Machine-learning estimates, not calculations

ZrTe(112̄0) [P6̄m2] deposited on K₂Se₃(110) [Cmc2₁] was studied in ML-r2SCAN+rVV10 (remark: this method failed a lab check: work of separation), where its ideal work of separation (W_sep) equals 1.5 J m-2.

Within ML-r2SCAN+rVV10, Pd₄Se(100) [P4̄2₁c] deposited on Au(111) [Fm3̄m] is found to have an ideal work of separation (W_sep) of 3 J m-2.

P6/mmm YSi2(10-10) on P4/mbm V3B2(201) was studied in ML-r2SCAN+rVV10, where its ideal work of separation (W_sep) equals 3.4 J m-2.

Pt₂Si(101) [I4/mmm] deposited on CaZn₂As₂(101̄1) [P3̄m1] was studied in ML-r2SCAN+rVV10 (remark: this method failed a lab check: work of separation), where its ideal work of separation (W_sep) equals 1.4 J m-2.

Fd-3m YNi2(100) on P-31c Ti3O(10-11) was studied in ML-r2SCAN+rVV10, where its ideal work of separation (W_sep) equals 3.7 J m-2.

HfMo₂(110) [Fd3̄m] deposited on TaNi₂(001) [I4/mmm] was studied in ML-r2SCAN+rVV10, where its ideal work of separation (W_sep) equals 4.7 J m-2.

CuBr(110) [F4̄3m] deposited on SrAu₂O₄(110) [I4₁/a] was studied in ML-r2SCAN+rVV10, where its ideal work of separation (W_sep) equals 0.9 J m-2.

Within ML-r2SCAN+rVV10, Ba₂ZnN₂(101) [I4/mmm] deposited on BaTiF₆(011̄2) [R3̄m] is found to have an ideal work of separation (W_sep) of 0.5 J m-2.

Ni₂B(110) [I4/mcm] deposited on TlInTe₂(110) [I4/mcm] was studied in ML-r2SCAN+rVV10 (remark: this method failed a lab check: work of separation), where its ideal work of separation (W_sep) equals 2.2 J m-2.

Within ML-r2SCAN+rVV10, Sr(111) on Ni2Si(101) (Co2Si structure) (remark: this method has passed no lab check, and failed one on pairs that react) is found to have a separation work of 2.3 J m-2.

P6/mmm YSi2(10-10) on Pm-3m YB6(110) was studied in ML-r2SCAN+rVV10, where its ideal work of separation (W_sep) equals 2.2 J m-2.

BaAg₅(101̄0) [P6/mmm] deposited on TbZn(110) [Pm3̄m] was studied in ML-r2SCAN+rVV10, where its ideal work of separation (W_sep) equals 1.9 J m-2.

YB₂(101̄1) [P6/mmm] deposited on TiSi₂(001) [Fddd] was studied in ML-r2SCAN+rVV10, where its ideal work of separation (W_sep) equals 2.6 J m-2.

Cr₃C₂(101) [Pnma] deposited on Cu₂ZnGeSe₄(101) [I4̄2m] was studied in ML-r2SCAN+rVV10 (remark: this method failed a lab check: work of separation), where its ideal work of separation (W_sep) equals 2.6 J m-2.

Im-3m Nb(111) on P-3m1 La2O2S(0001) was studied in ML-r2SCAN+rVV10 (remark: this method failed a lab check: work of separation), where its ideal work of separation (W_sep) equals 1.8 J m-2.

Pnma BaBr2(100) on Pm-3m CsAu(110) was studied in ML-r2SCAN+rVV10, where its ideal work of separation (W_sep) equals 0.3 J m-2.

Within ML-r2SCAN+rVV10, YZn(110) [Pm3̄m] deposited on YB₆(110) [Pm3̄m] is found to have an ideal work of separation (W_sep) of 3 J m-2.

Pm-3m PbTiO3(110) on P63/mmc MgMoN2(10-12) was studied in ML-r2SCAN+rVV10, where its ideal work of separation (W_sep) equals 1.6 J m-2.

Within ML-r2SCAN+rVV10, Mo₂N(001) [I4₁/amd] deposited on TbZn(100) [Pm3̄m] is found to have an ideal work of separation (W_sep) of 3.4 J m-2.

RbHoS₂(0001) [R3̄m] deposited on Ba₃P₄(010) [Fdd2] was studied in ML-r2SCAN+rVV10, where its ideal work of separation (W_sep) equals 0.6 J m-2.

Fd-3m TiW(111) [bcc (111)] on P63/mmc Dy(10-10) was studied in ML-r2SCAN+rVV10, where its ideal work of separation (W_sep) equals 3.6 J m-2.

HfZrO₄(001) [P1̄] [baddeleyite (001)] deposited on KLaO₂(101̄4) [R3̄m] was studied in ML-r2SCAN+rVV10, where its ideal work of separation (W_sep) equals 1.6 J m-2.

Within ML-r2SCAN+rVV10, P63/mmc MnBi(10-10) on Fm-3m CaF2(110) (remark: this method failed a lab check: work of separation) is found to have an ideal work of separation (W_sep) of 0.3 J m-2.

Within ML-r2SCAN+rVV10, Be(0001) [P6₃/mmc] deposited on Sr₂PdO₃(001) [Immm] (remark: this method failed a lab check: work of separation) is found to have an ideal work of separation (W_sep) of 1.1 J m-2.

Within ML-r2SCAN+rVV10, CuAu(101) [P4/mmm] deposited on SnSe(111) [Cmcm] (remark: this method failed a lab check: work of separation) is found to have an ideal work of separation (W_sep) of 1.2 J m-2.

Within ML-r2SCAN+rVV10, TiAlN₂(001) [P4/mmm] [rock salt (100)] deposited on In(110) [I4/mmm] is found to have an ideal work of separation (W_sep) of 1.3 J m-2.

Within ML-r2SCAN+rVV10, Li₃N(101̄0) [P6/mmm] deposited on Ga₂O₃(101̄1) [R3̄c] is found to have an ideal work of separation (W_sep) of 2.1 J m-2.

W(110) [Pm3̄n] deposited on V₃Sb(110) [Pm3̄n] was studied in ML-r2SCAN+rVV10, where its ideal work of separation (W_sep) equals 6.5 J m-2.

Within ML-r2SCAN+rVV10, ZrB₁₂(100) [Fm3̄m] deposited on Tc(101̄0) [P6₃/mmc] is found to have an ideal work of separation (W_sep) of 4.6 J m-2.

Hf₃AlN(021) [Cmcm] deposited on W(110) [Im3̄m] was studied in ML-r2SCAN+rVV10, where its ideal work of separation (W_sep) equals 4.7 J m-2.

Ta₅Si₃(211) [I4/mcm] deposited on TmAu(110) [Pm3̄m] was studied in ML-r2SCAN+rVV10, where its ideal work of separation (W_sep) equals 2.9 J m-2.

Within ML-r2SCAN+rVV10, ZnCr₂O₄(100) [Fd3̄m] deposited on Sr₃Sn₂O₇(100) [Cmcm] is found to have an ideal work of separation (W_sep) of 1.6 J m-2.